formula, space group, case, theory, result
CsCu3TiSe4, P2_1/m, (012)-oriented surface, an ML model of the study of adsorption in HSE06 (starting from r2SCAN+rVV10's structures), adsorption energy of H by HSE06 0.94 eV
C13H17NO4S, P2_1, (10-1)-oriented surface, an ML model of the study of adsorption in HSE06+D4 (starting from r2SCAN+rVV10's structures), adsorption energy of H by HSE06+D4 0.75 eV
scandium monocarbide, Fm-3m, (100)-oriented surface, ML-RPBE, adsorption energy of N by RPBE -1.38 eV
CrAl, Pm-3m, (110) surface, an ML model of the study of adsorption in HSE06 (starting from r2SCAN+rVV10's structures), adsorption energy of O by HSE06 -1.13 eV
LaMnAuGe2, I-4m2, (112) surface, ML-RPBE, adsorption energy of S by RPBE -1.18 eV
TiMnAl2, P4/mmm, (101) surface, an ML model of the study of adsorption in HSE06+D4 (starting from r2SCAN's structures), adsorption energy of H by HSE06+D4 -0.89 eV
Sb3Nb3Os4Hg3, R3m, (0001)-oriented surface, ML-RPBE, adsorption energy of C by RPBE 4.27 eV
MgCu, Pm-3m, (110)-oriented surface, an ML model of the study of adsorption in HSE06+D4 (starting from r2SCAN's structures), adsorption energy of OH by HSE06+D4 -1.33 eV
NaS3O8, C2/m, (001) surface, an ML model of the study of adsorption in HSE06 (starting from r2SCAN+rVV10's structures), adsorption energy of S by HSE06 1.61 eV
Rb3TiN2, Pm, (102)-oriented surface, ML-r²SCAN, adsorption energy of H2O by r2SCAN -0.91 eV
ZnFeO(BO3), Pmc2_1, (011)-oriented surface, ML-r²SCAN, adsorption energy of CO by r2SCAN -0.43 eV
YGaMoO6, P2_12_12_1, (001)-oriented surface, ML-r²SCAN, adsorption energy of H2O by r2SCAN -1.13 eV
Si3Ni4Ge3Ru2, Fm-3m, (110)-oriented surface, "ML-BEEF-vdW, on RPBE's structures", adsorption energy of H by BEEF-vdW -0.26 eV
VSiO3, C2/c, (110)-oriented surface, ML-r²SCAN, adsorption energy of H by r2SCAN -0.67 eV
La6SiSe2S3, C2/m, (100)-oriented surface, ML-r²SCAN, adsorption energy of F by r2SCAN -2.50 eV
NbV3O10, P-1, (01-1)-oriented surface, ML-RPBE, adsorption energy of N by RPBE 2.40 eV
Sc2Zn, P-62m, (11-21)-oriented surface, ML-r²SCAN, adsorption energy of H by r2SCAN -1.30 eV
Mg2AlVN4, I-4, (122)-oriented surface, ML-RPBE, adsorption energy of N by RPBE 0.84 eV
barium platinate, P6_3mc, (10-10)-oriented surface, ML-r²SCAN, adsorption energy of S by r2SCAN 0.37 eV
PrRhZn, Pnma, (101)-oriented surface, ML-RPBE, adsorption energy of H by RPBE -0.43 eV
Ni6Zr5Al6, Amm2, (110)-oriented surface, an ML model of the study of adsorption in HSE06 (starting from r2SCAN's structures), adsorption energy of NH3 by HSE06 -1.28 eV
CoPdP2O7, C2, (10-1) surface, an ML model of the study of adsorption in HSE06+D4 (starting from r2SCAN's structures), adsorption energy of CO by HSE06+D4 -1.39 eV
Zr8O3N9, R-3, (10-14) surface, ML-r²SCAN, adsorption energy of Cl by r2SCAN -1.17 eV
Fe4ScAl, P-3m1, (01-12)-oriented surface, "ML-BEEF-vdW, on RPBE's structures", adsorption energy of H by BEEF-vdW -0.74 eV
Ag2Bi4O7, Cc, (010)-oriented surface, an ML model of the study of adsorption in HSE06 (starting from r2SCAN's structures), adsorption energy of S by HSE06 0.47 eV
Rh2IrPt6, P-1, (110)-oriented surface, ML-RPBE, adsorption energy of H by RPBE -0.39 eV
Fe2Co3, I4/mmm, (104)-oriented surface, an ML model of the study of adsorption in HSE06+D4 (starting from r2SCAN's structures), adsorption energy of S by HSE06+D4 -2.53 eV
Sc6Cr3Co2Au9, I2_12_12_1, (011)-oriented surface, an ML model of the study of adsorption in HSE06+D4 (starting from r2SCAN's structures), adsorption energy of H2O by HSE06+D4 -1.07 eV
CsRb3Te2, P-4m2, (100)-oriented surface, ML-RPBE, adsorption energy of Cl by RPBE -0.87 eV
Ru2Pt3, I4/mmm, (105)-oriented surface, ML-RPBE, adsorption energy of H by RPBE -0.40 eV
Y2Er3LuNi3, R-3m, (10-14)-oriented surface, an ML model of the study of adsorption in HSE06+D4 (starting from r2SCAN's structures), adsorption energy of CO by HSE06+D4 -3.12 eV
Cu2Ge3As2Te2, P2/m, (100)-oriented surface, ML-RPBE, adsorption energy of H by RPBE 0.35 eV